# Approximate values from a learned model

Na3DyTl2As8O26 (space group P212121) by ML-HSE06 hybrid DFT (remark: 4f levels left out) => estimated band gap 3.42 eV
Sr3Lu2O6 (space group P42/ncm) by ML-HSE06 hybrid DFT => estimated band gap 4.33 eV
ZrSnSb (space group P-31m) by ML-HSE06 hybrid DFT => estimated band gap 0.00 eV
MgNaPO4 (space group P21, no. 4) by ML-HSE06 hybrid DFT => estimated band gap 6.56 eV
ZnK2GeS4 (space group I-42m, no. 121) by ML-HSE06 hybrid DFT => estimated band gap 3.62 eV
LaH3S3O12 (space group P63, no. 173) by ML-HSE06 hybrid DFT => estimated band gap 7.54 eV
AgSeAsO6 (space group P-31c, no. 163) by ML-HSE06 hybrid DFT => estimated band gap 1.90 eV
Mg5SeTe4 (space group I-4m2, no. 119) by ML-DD-RSH-CAM with spin-orbit coupling => estimated band gap 3.45 eV
UOCl4 (space group I4/m, no. 87) by ML-HSE06 hybrid DFT => estimated band gap 3.06 eV
Al2P2Se3O3 (space group Pm-3) by ML-HSE06 hybrid DFT => estimated band gap 2.84 eV
BaCaNiH4 (space group P213) by ML-HSE06 hybrid DFT => estimated band gap 2.58 eV
Tl2MnCl4 (thallium manganese chloride) (space group P21/m, no. 11) by ML-HSE06 hybrid DFT => estimated band gap 4.36 eV
C32H30N4O10 (space group P-1, no. 2) by ML-HSE06 hybrid DFT => estimated band gap 3.09 eV
SrMgP2 (strontium magnesium phosphide) (space group Pnma, no. 62) by ML-HSE06 hybrid DFT => estimated band gap 0.69 eV
SnNb6N4O7F3 (space group F-43m, no. 216) by ML-HSE06 hybrid DFT => estimated band gap 0.00 eV
NaAgCl4 (sodium silver chloride) (space group P21/c, no. 14) by ML-HSE06 hybrid DFT => estimated band gap 1.81 eV